Q: What does ML-r2SCAN+rVV10 give for BaAg2MgSb2 (space group P-3m1)?
A: The density of states at the Fermi energy including spin-orbit interaction is 0.07 per eV per atom.

Q: What does ML-r2SCAN give for Ba2UO3 (space group Immm)?
A: The min(E_non-FM) − E_FM is -16 meV per magnetic atom.